Q: What does ML-r2SCAN meta-GGA give for Y2ScH6 (I4/mmm)?
A: The phonon-limited resistivity at 300 K is 21.5 μΩ cm.

Q: What does ML-r2SCAN meta-GGA give for TaSi (Cmcm)?
A: The phonon-limited resistivity at 300 K is 24.4 μΩ cm.